Estimates, from a fitted model

Columns: ML-estimated formation enthalpy [eV/atom]; ML-estimated thermal conductivity k [W/(m K)]; ML-estimated atomic volume [Å^3]; ML-estimated melting point [K]; ML-estimated Debye temperature [K]
SnCO$_{2}$: -1.2 3.27 15.5 760 251
Cs$_{2}$CuS$_{2}$ (Immm): -1.0 0.75 34 930 147
SeTa6: -0.24 2.64 18.0 2400 247
MnCo6O8: -1.4 4.84 9.9 1700 494
ZnH3: 0.12 3.99 11.2 300 300
europium orthotantalate: -3.4 4.46 12.6 2200 401
ZnSe$_{6}$O$_{13}$: -0.9 1.55 14.2 680 269
CsInBr$_{4}$: -1.4 0.482 39 680 109